Surrogate-model predictions

Within surrogate hybrid DFT (HSE06), the Na–F complex (Naᵢ–Fᵢ) in monoclinic HfO₂ [#14] is found to have a complex binding energy (Fermi energy at the conduction band edge, positive if bound) of 0.31 eV. Within ML-estimated hybrid DFT (HSE06), a complex of a substitutional Y impurity at the C site and a substitutional vanadium impurity at the Si site in 4H-SiC is found to have a complex binding energy ((vanadium_Si–Y_C)⁺ from vanadium_Si⁰ + Y_C⁺, positive if bound) of 1.74 eV.